MoB on ZnS(110) | ML-r²SCAN with HSE06 band edges (remark: this method failed a lab check) | Schottky barrier Φ_n: 1.4 eV
interface between V3Rh and c-BN(001) | ML-r2SCAN meta-GGA | specific interface energy γ_i: 3.5 J/m^2
amorphous Sn58Zr21Ga11In10 oxide | ML-r²SCAN with HSE06's shift (remark: a learned potential made the glass; this method failed a lab check) | estimated optical band gap (Tauc): 3.0 eV
cubic NaBr(110) on tetragonal SnO2(100) | ML-r²SCAN+rVV10 with HSE06 band edges | valence-band offset (NaBr minus SnO2): 0.9 eV
fcc Ag, dilute limit of Tc doping | ML-r2SCAN meta-GGA | solution energy relative to the elemental solute: 2.2 eV
Mg4O3F2 (C2/m) | ML-r2SCAN meta-GGA (remark: without LO-TO splitting) | highest-frequency Γ mode without LO–TO splitting: 641 cm-1
spodumene (LiAlSi2O6), silicon-site boron, in the growth regime where the defect forms most readily | ML-r²SCAN with HSE06 band edges (remark: further charges may be stable) | formation energy with the Fermi level at midgap: 0.1 eV
Ta5S8 (C2/m) | ML-HSE06 hybrid DFT | estimated energy gap: 0.0 eV
Ti3Nb2ZnRh3Au3(10-11) surface (R-3m) | ML-DFT (PBEsol) | work function Φ: 4.3 eV
film of Ti3Al on HfSiO4 | ML-r2SCAN meta-GGA (remark: a learned potential made the glass; this method failed a lab check) | effective gate work function φ_m,eff: 3.9 eV
Pb(111)/LiCl(001) stack | ML-r²SCAN+rVV10 (remark: this method failed a lab check) | interfacial work of separation: 0.2 J/m^2
Sc8P3NSe4 (R-3m), (01-18) surface | ML-r2SCAN meta-GGA | work function Φ: 3.3 eV
Sc(0001)/ZrO2-terminated BaZrO3(001) stack | ML-r²SCAN+rVV10 with HSE06 band edges | Schottky barrier Φ_n: 0.3 eV
amorphous Sn21Ga6Te73 | ML-r²SCAN+rVV10 (remark: a learned potential made the glass) | elastic modulus: 23 GPa
germanium tantalum oxynitride glass (Ta/(Ge+Ta) = 0.44, N/(N+O) = 0.05) | ML-HSE06 hybrid DFT (remark: a learned potential made the glass) | estimated bandgap energy with band tails included: 4.3 eV
1L PdS2 in contact with graphite | ML-r²SCAN+rVV10 | unrelaxed separation energy per unit area: 0.3 J/m^2